Estimated by a model fitted to DFT

Compound	Method	Remark	Work of separation [J/m²]
LaCuOSe(100)/RbErS$_{2}$(10$\bar{1}$4) interface	ML-predicted r2SCAN+rVV10	-	1
LaSe(100)/AgAlTe$_{2}$(101) interface	ML-predicted r2SCAN+rVV10	this method failed a lab check: work of separation	1
SrO(001) (rock salt structure) covered by Pt$_{3}$Sn(111)	ML-predicted r2SCAN+rVV10	this method failed a lab check: a work of adhesion's change between two substrates	1.1
P63mc ZnO(11-20) on P42/mbc SeO2(100)	ML-predicted r2SCAN+rVV10	-	0.5